Estimates, from a fitted model

# ML-estimated ionization energy [eV]; ML-estimated average volume per atom [Å³ per atom]; ML-estimated ΔH_f [eV/atom]; ML-estimated linear thermal expansion coefficient [ppm/°C]
BiAg3S3, 5.38, 22, -0.21, 15.6
RbSr2GaC4N8, 5.49, 15.5, -0.58, 17.0
Se2BH12C6F3, 6.90, 10.7, -0.42, 30.2
Sn2TlRbI6, 5.59, 41, -0.77, 31.0